Surrogate-model predictions

alpha-CaF2, nearest-neighbour pair of the Zr-on-Ca substitution and one H atom in an interstitial position | estimated HSE06 | binding energy (positive if they attract) (between neutral defects) 3.38 eV
3C-SiC (F-43m), Mg substituting for Si paired with interstitial N | ML-estimated HSE06 | neutral-state association energy 2.6 eV
m-HfO2, substitutional hafnium on the oxygen sublattice paired with tungsten at a hafnium site | ML-predicted HSE06 | binding energy (positive if they attract) (between neutral defects) 2.19 eV
HfZrO4 (Pc), substitutional P on the Hf sublattice beside Al at a Hf site, an ordered alloy | ML-estimated HSE06 (remark: shallow levels aren't counted) | thermodynamic charge transition level (+2/+1) from the valence band 0.62 eV
alpha-SnO, H interstitial beside a Cr interstitial | ML-estimated HSE06 | pair binding energy at total charge +3 -0.12 eV
Ni (Fm-3m), N_Ni + V_Ni complex, fcc | ML-estimated r2SCAN | migration barrier 1.25 eV
θ-Al2O3, interstitial F immediately neighbouring the Li_Al substitutional defect | ML-HSE06 (remark: shallow levels aren't counted) | -1/-2 level, VBM-referenced 2.3 eV
A-La2O3, Ge atom occupying a La site next to Li substituting for La | ML-predicted HSE06 | fixed-charge binding energy (q = +1) 0.62 eV
diamond cubic Si, nearest-neighbour pair of the Au-on-Si substitution and Zn substituting for Si | ML-HSE06 | E_B (neutral) 1.68 eV
α-quartz SiO2 (P3221), Ge at a site normally held by Si as a nearest neighbour of the Lu-on-Si substitution | ML-predicted HSE06 | energy lowering upon pairing, Ge_Si(0) + Lu_Si(0) → Ge_Si–Lu_Si(0) 0.12 eV
monoclinic ZrO2 (P21/c), nearest-neighbour configuration of the H interstitial and S substituting for O | ML-predicted HSE06 | binding energy evaluated at the host's own trapped hole's level -0.68 eV
zinc-blende GaP (F-43m), vacancy of P next to interstitial Ni | ML-predicted HSE06 (remark: shallow levels aren't counted) | transition level below conduction band (+1/0) 1.26 eV
alpha-GaN, 1NN complex of Mn occupying one Ga site with the Ta-on-Ga substitution | estimated HSE06 | defect-pair binding energy for Mn_Ga(-1) + Ta_Ga(+2) → Mn_Ga–Ta_Ga(+1) 1.19 eV
rhombohedral LaAlO3, Ag on the Al sublattice adjacent to one B atom in place of a host Al atom | ML-estimated HSE06 (remark: shallow levels aren't counted) | +1/0 level, VBM-referenced 0.6 eV
diamond, nearest-neighbour pair of the Bi_C substitutional defect and N on the C sublattice | surrogate HSE06 | binding energy (positive if they attract) (Bi_C(+1) + N_C(0) → Bi_C–N_C(+1)) 1.89 eV
zinc-blende GaAs (F-43m), I substituting for As next to the As-on-Ga substitution | estimated HSE06 | binding energy (positive if they attract) (between neutral defects) 0.98 eV